# Surrogate-model predictions for materials that may not exist (not calculations)

[ML-r2SCAN with HSE06 band edges] YPt2/4H-SiC(000-1) metal-semiconductor junction (remark: this method failed a lab check): electron Schottky barrier = 1.08 eV
[ML-r2SCAN with HSE06 band edges] Sc/GaN(10-10) metal-semiconductor junction (remark: this method failed a lab check): electron Schottky barrier = 0.65 eV
[ML-r2SCAN with HSE06 band edges] YAu on 4H-SiC(0001) (remark: this method failed a lab check): electron Schottky barrier = 1.39 eV
[ML-r2SCAN with HSE06 band edges] Ti3Cu4 on BeTe(001) (remark: this method failed a lab check): electron Schottky barrier = 1.58 eV
[ML-r2SCAN with HSE06 band edges] Y2Au/ZnS(110) metal-semiconductor junction (remark: this method failed a lab check): electron Schottky barrier = 0.82 eV
[ML-r2SCAN with HSE06 band edges] PtAl2 on AlGaN2(0001) (remark: this method failed a lab check): electron Schottky barrier = 1.45 eV
[ML-r2SCAN with HSE06 band edges] TaIr/AlGaN2(10-10) metal-semiconductor junction (remark: this method failed a lab check): electron Schottky barrier = 1.73 eV
[ML-r2SCAN with HSE06 band edges] La2Sn5 on InAs(001) (remark: this method failed a lab check): electron Schottky barrier = -0.68 eV